## 59P2O5·41Ta2O5 glass
ML-r2SCAN results
remark: a learned potential made the glass
static dielectric constant: 10.1

## InTi5O4 (Cmmm), neutral vacant indium site, μ_In at the In-rich limit
ML-r2SCAN results
formation energy: 1.92 eV

## ordered ZnSn0.5Si0.5As2 (I-4), phosphorus dopant on a silicon site
ML-HSE06 results
remark: further charges may be stable
transition level above valence band (0/-1): 1.40 eV

## TlSi3As3 (P63/m), vacant thallium site, optimal growth conditions for forming the defect
ML-r²SCAN with HSE06 band edges results
remark: further charges may be stable
formation energy with Fermi level in mid gap: 0.17 eV